Estimates from a network trained on simulations.

compound & functional & remark & result \\
\hline
amorphous germanium-antimony-tellurium-selenium (10 at.% Ge, 8 at.% Sb, 65 at.% Te and 17 at.% Se) & ML-HSE06 & a learned potential made the glass & estimated band gap (tail states excluded) 1.3 eV \\
amorphous arsenic-tellurium-selenium (24 at.% As, 59 at.% Te and 17 at.% Se) & ML-r2SCAN+D3 & a learned potential made the glass & estimated band gap (tail states excluded) 1.0 eV \\
amorphous Al47Y39Ga14 oxide & ML-r²SCAN & a learned potential made the glass & estimated bandgap with tail states 4.0 eV \\
a-Ta25.2Si8.4O39.9N26.6 & ML-HSE06 & a learned potential made the glass & estimated bandgap with tail states 3.2 eV \\
amorphous Sb90La10 oxynitride with 35% N & ML-r²SCAN & a learned potential made the glass & estimated bandgap with tail states 2.0 eV \\
amorphous As40Ge20S40 & ML-HSE06 & a learned potential made the glass & estimated band gap (tail states excluded) 2.2 eV \\
amorphous Sb56Y27Ta17 oxide & ML-HSE06 & a learned potential made the glass & estimated bandgap with tail states 4.1 eV \\
a-Si-La-O (cation ratio Si:La = 61:39) & ML-HSE06 & a learned potential made the glass & estimated bandgap with tail states 5.8 eV \\
a-Al-Si-Y-O (cation ratio Al:Si:Y = 46:42:12) & ML-HSE06 & a learned potential made the glass & estimated bandgap with tail states 5.7 eV \\
amorphous germanium-silicon-antimony-tellurium-sulfur (23 at.% Ge, 6 at.% Si, 9 at.% Sb, 22 at.% Te and 40 at.% S) & ML-HSE06 & a learned potential made the glass & estimated band gap (tail states excluded) 2.0 eV \\
amorphous germanium-arsenic-antimony-selenium (7 at.% Ge, 76 at.% As, 9 at.% Sb and 8 at.% Se) & ML-HSE06 & a learned potential made the glass & estimated band gap (tail states excluded) 1.6 eV \\
a-Ca21.6Si21.6O40.9N15.9 & ML-r²SCAN & a learned potential made the glass & estimated bandgap with tail states 3.3 eV \\